Approximate values from a learned model for materials that may not exist (not calculations)

When CoMo2Pa2O10 in C2/c is calculated with ML-r2SCAN+U, the effective mass of electrons along the crystallographic c axis is 4.1 m_0.